# Surrogate-model predictions for real and hypothetical materials

Compound & Space group & Theory & B0 [GPa] \\
\hline
triclinic Te2Pd6Se3S4 & P-1, No. 2 & ML-DFT (r2SCAN) & 35.3 \\